Estimates, from a fitted model

For each compound: ML-estimated elastic stiffness c_13 [GPa]; ML-estimated formation enthalpy [eV/atom]
SrLi2C2N4 = 43.1 -0.71
sodium terbium lutetium oxide NaTb0.25Lu0.75O2 [I4_1/amd] = 48.2 -3.11
InAsS4 = 22.3 -0.35
Ru4Ge3B2 = 145 -0.34
AlAsSe4 = 17.6 -0.46
SiHg2S4 = 28.2 -0.50
F2 [P6_3/mmc] = 2.27 -0.22
PRu2Sn2 = 98 -0.36